Approximate values: calculated results with some random noise added.

Here the top of the highest hop in which the guest moves for diffusion of the Ga_Y-v_Y complex in rhombohedral yttrium oxyfluoride (R-3m, charge state -3) is given by approximate r2SCAN meta-GGA as about 2.78 eV.
The approximate r2SCAN+rVV10 with HSE06 band edges value of the electron barrier for an antiperovskite Ti3AlC(100)/tetragonal AgIn5Se8(001) stack (remark: this method failed a lab check: a barrier's change between two metals on one substrate) is 0.70 eV.
Approximate HSE06 hybrid DFT predicts the transition level above valence band (+2/-2) for the C_N-v_Al complex in wurtzite aluminum nitride (remark: C_N–v_Al(+2) can rearrange into a lower defect; C_N–v_Al(+2) may not be converged; C_N–v_Al can rearrange into a lower defect) to be about 2.5 eV.
Within approximate r2SCAN meta-GGA, the upper bound on the migration barrier (in all three dimensions) for Ca_i migration in wurtzite beryllia (P63mc, charge state +2) (remark: r2SCAN's barrier changed by +0.30 eV from the smaller supercell to the larger, so it may not be converged in the cell's size) comes to about 2.2 eV.
The entry for an interfacial Sc impurity occupying the Al, Ga or In site in the In0.5Al0.5P-on-In0.5Ga0.5P(001) heterostructure (0.78 x 10^14 cm^-2) records the approximate r2SCAN meta-GGA segregation energy (from the interior of In0.5Ga0.5P) as about -0.07 eV.
Here the upper bound on the migration barrier (in all three dimensions) for K_i migration in orthorhombic yttrium trifluoride (Pnma, charge state +1) is given by approximate r2SCAN meta-GGA as about 1.3 eV.
Estimated binding energy (positive if they attract) (between neutral defects) for the C_Ga-Mn_Ga complex in wurtzite gallium(III) nitride (approximate HSE06 hybrid DFT): 2.67 eV.
Approximate r2SCAN meta-GGA activation energy of diffusion for diffusion of the Mg_Rh-v_Rh complex in fcc rhodium metal (Fm-3m): 3.42 eV.
As for the F_O-Zr_Si complex in quartz (silicon dioxide) (P3221) (remark: the host may rearrange around F_O(0)), the binding energy (positive if they attract) (between neutral defects) with approximate HSE06 hybrid DFT comes out at about 0.54 eV.
